formula  system  theory  ΔH_sol (elemental solute reference) [eV]
β-Ca  dilute Au solute  ML-DFT-r2SCAN  -0.92